These notes report only estimates from a machine-learned model of what the named methods would give, not calculations or measurements. Some random noise has been added.

Entry for the nearest-neighbour configuration of substitutional Cr and a single vacancy in germanium: ML-HSE06 neutral binding energy (referenced to the two isolated neutral defects, positive if pairing is favoured) = 1.8 eV.
Q: What is the ML-HSE06 overall cluster binding energy (all species neutral, positive when more stable than the fully separated parts) for a complex of one vacancy and one Sb and one B on adjoining lattice sites in Si? A: 2.52 eV.
Estimated sequential binding energy (energy with which the preformed neutral cluster holds one further neutral interstitial) for a monovacancy with four C substituted in its first shell in Ge (Fd-3m) with an interstitial Pd atom attached (ML-HSE06): about 2.2 eV.
The ML-HSE06 result for the pair binding energy (neutral charge states, negative if unbound) of an interstitial Co atom next to an interstitial Ag atom in germanium is about 0.7 eV.
ML-HSE06 | one Zn atom in place of a host Si atom as a nearest neighbour of interstitial Co in SiGe | neutral binding energy (referenced to the two isolated neutral defects, positive if pairing is favoured) | about 1.5 eV
Modelling a vacancy decorated with three Be and one Te on adjacent substitutional sites in Ge (Fd-3m) (remark: all defects neutral) with ML-HSE06, one finds that the total cluster binding energy is about 4.7 eV.
The ML-HSE06 functional places the neutral-interstitial binding energy for the F interstitial held at the Se2V complex in silicon at 2.7 eV.
Within the ML-HSE06 approximation, the pairwise binding energy for the nearest-neighbour pair of interstitial Ni and Cu at an interstitial site in SiGe, ordered as zinc blende (the real alloy is random) (remark: all defects neutral) takes the value about 1.0 eV.
With ML-HSE06, the pair binding strength (energy by which the neutral pair lies below its separate neutral constituents) for the S-on-Ge substitution as a nearest neighbour of the Sb_Si substitutional defect in SiGe, ordered as zinc blende (the real alloy is random) is 0.89 eV.
Note on an interstitial Ru atom attached to a dopant-vacancy complex of composition Se2V in silicon: trap binding energy (last interstitial only, all species neutral, positive if trapped) with ML-HSE06 is about 2.3 eV.
Method: ML-HSE06; property: binding energy (separated minus paired, all defects neutral); structure: a complex of one Zn atom in an interstitial position and the B-on-Ge substitution at nearest-neighbour separation in Ge (Fd-3m); value: about 1.42 eV.
System: a single Pt atom replacing Si next to a single Te atom replacing Si in silicon; functional: ML-HSE06; pair binding energy (neutral charge states, negative if unbound): 1.9 eV.
